Estimates for ideal, clean interfaces

Mg(0001) (P6₃/mmc) deposited on SnNb₂O₆(100) (C2/c) was studied in ML-r2SCAN+rVV10 (remark: this method failed a lab check: work of separation), where its ideal work of separation (W_sep) equals 0.86 J/m^2.

MoB₂(10-14) (R-3m) deposited on Ni₃N(0001) (P6₃22) was studied in ML-r2SCAN+rVV10, where its ideal work of separation (W_sep) equals 4.19 J/m^2.

Within ML-r2SCAN+rVV10, P4/mbm V3B2(110) on Im-3m Ta(110) is found to have an ideal work of separation (W_sep) of 6.19 J/m^2.

Within ML-r2SCAN+rVV10, CuAu₃(100) (Pm-3m) deposited on HoS(100) (Fm-3m) is found to have an ideal work of separation (W_sep) of 2.04 J/m^2.

Within ML-r2SCAN+rVV10, PtCoO₂(01-12) (R-3m) deposited on Mo₃Ge(110) (Pm-3n) is found to have an ideal work of separation (W_sep) of 3.3 J/m^2.

BiOCl(001) (P4/nmm) deposited on K₂Se(111) (Fm-3m) was studied in ML-r2SCAN+rVV10, where its ideal work of separation (W_sep) equals 0.21 J/m^2.

Within ML-r2SCAN+rVV10, TiPtGe(100) (F-43m) deposited on AlInAs₂(100) (P-4m2) [zincblende (110)] is found to have an ideal work of separation (W_sep) of 1.71 J/m^2.

Within ML-r2SCAN+rVV10, Ni₃Sn₄(001) (C2/m) deposited on BeO₂H₂(011) (P2₁2₁2₁) (remark: this method failed a lab check: work of separation) is found to have an ideal work of separation (W_sep) of 0.54 J/m^2.

MgCu₂(111) (Fd-3m) deposited on Ti₃AlN(100) (Pm-3m) was studied in ML-r2SCAN+rVV10, where its ideal work of separation (W_sep) equals 3.05 J/m^2.

Within ML-r2SCAN+rVV10, Ir₂Si(100) (Pnma) deposited on GaAs(100) (F-43m) (remark: this method failed a lab check: work of separation) is found to have an ideal work of separation (W_sep) of 2.9 J/m^2.

Within ML-r2SCAN+rVV10, Pm-3m CuAu3(111) on P63/mmc LiNbO2(0001) (remark: this method failed a lab check: work of separation) is found to have an ideal work of separation (W_sep) of 1.11 J/m^2.

Within ML-r2SCAN+rVV10, Au(100) (Fm-3m) deposited on Zn₂V₂O₇(021) (C2/m) (remark: this method failed a lab check: work of separation) is found to have an ideal work of separation (W_sep) of 0.49 J/m^2.